Surrogate-model predictions

According to surrogate HSE06, a single N atom replacing B and Ti on the B sublattice side by side in bulk hexagonal BN has a binding energy (positive if they attract) (N_B(0) + Ti_B(-1) → N_B–Ti_B(-1)) of 1.85 eV.
At the ML-estimated HSE06 level, interstitial Sb atoms in charge state +5 in orthorhombic YF3 shows a kinetic barrier to long-range diffusion of 2.35 eV.
At the surrogate HSE06 level, the O_C-S_C complex in zinc-blende SiC (remark: shallow levels aren't counted) shows a transition level below conduction band (+2/+1) of 0.05 eV.
At the ML-HSE06 level, substitutional Sr on the Ga sublattice paired with substitutional Y on the Ga sublattice in zinc-blende GaAs (remark: shallow levels aren't counted) shows a charge transition level (+1/0) below the conduction band minimum of 1.28 eV.
At the ML-HSE06 level, the +1 state of mobile interstitial P in AlAs (zinc-blende) shows an energy barrier for diffusion (excluding formation) of 1 eV.
At the ML-predicted r2SCAN level, W_int with charge +6 in GaP (zinc-blende) shows a migration barrier of 2.31 eV.
According to surrogate HSE06, Ge replacing a Si atom paired with Li in place of one Si atom in low quartz (SiO2) has a binding energy (positive if they attract) (between neutral defects) of 0.57 eV.
According to estimated r2SCAN, the +1 state of Ag_i in C (Fd-3m) (diamond-cubic) has a migration barrier of 3.93 eV.
At the surrogate HSE06 level, the 1NN complex of substitutional Zr on the Ga site with C occupying one N site in α-GaN shows an association energy for C_N(-1) + Zr_Ga(+1) → C_N–Zr_Ga(0) of 0.5 eV.
At the surrogate HSE06 level, interstitial H immediately neighbouring an interstitial C atom in θ-Al2O3 (remark: shallow levels aren't counted) shows a +3/+2 thermodynamic level below the CBM of 5.45 eV.
According to ML-predicted r2SCAN, N migration by the vacancy mechanism in In2O3 (Ia-3) (bixbyite, on O's site, paired with a vacancy of O, charge -1) has a rate-limiting migration barrier of 2.36 eV.
At the ML-estimated HSE06 level, a complex of an Ag_Ge substitution and bismuth at a germanium site in germanium (remark: shallow levels aren't counted) shows a thermodynamic 0/-1 level above the valence band of 0.29 eV.
At the ML-estimated HSE06 level, N on O's site next to S on O's site in hafnon, HfSiO4 shows a binding energy with the Fermi level at mid-gap of 0.07 eV.
According to estimated HSE06, a nearest-neighbor pair of an Y_La substitution and Se substituting for O in hexagonal La2O3 (P-3m1) (remark: shallow levels aren't counted) has a position of the +4/+2 level above the VBM of 1.03 eV.
At the estimated HSE06 level, the nearest-neighbour configuration of Ta occupying one Hf site and a single Cu interstitial in HfZrO4 (Pc) (an ordered alloy) (remark: shallow levels aren't counted) shows a (+3/+2) level measured from the valence band maximum of 2.1 eV.
At the ML-predicted HSE06 level, Sn at a site normally held by Y paired with one Sr atom in place of a host Y atom at nearest-neighbour distance in bixbyite Y2O3 (remark: shallow levels aren't counted) shows a transition level for +1/0 relative to the VBM of 0.52 eV.
At the estimated HSE06 level, Li on Al's site next to Lu on Al's site in wurtzite AlN shows a binding energy of the neutral pair of 0.32 eV.
At the estimated HSE06 level, a nearest-neighbor pair of In on the Cu site and Ga at a Cu site in Cu2O (Pn-3m) (remark: shallow levels aren't counted) shows a E(+1/0) − E_VBM of 1.31 eV.
At the ML-estimated HSE06 level, a complex of a Ga atom occupying a Ge site and an O atom at an interstitial site in rutile GeO2 shows a pair binding energy at total charge -1 of 0.08 eV.
According to surrogate HSE06, Mg on Ga's site next to Ti on In's site in In0.5Ga0.5As, with In and Ga in alternate (001) planes (the real alloy is mostly random) has a binding energy, neutral complex from neutral partners of 0.94 eV.
At the estimated HSE06 level, Ga on Zr's site next to interstitial O in monoclinic ZrO2 (remark: shallow levels aren't counted) shows a E_C − ε(-1/-3) of 2.51 eV.
At the ML-predicted HSE06 level, the first-neighbour pair formed by a single H interstitial and the K interstitial in β-Si3N4 (P63/m) shows a binding energy (positive if they attract) (H_i(-1) + K_i(+1) → H_i–K_i(0)) of 1.24 eV.
According to ML-estimated HSE06, Ag on Zn's site next to Mg on In's site in InGaZnO4 (P2/m) (an ordered alloy) (remark: shallow levels aren't counted) has a +1/0 thermodynamic level (from VBM) of 0.23 eV.
At the ML-predicted HSE06 level, Ga occupying one Si site and the Ag_Si substitutional defect on neighbouring sites in c-Si shows a binding energy at E_F = the valence band's top of 1.28 eV.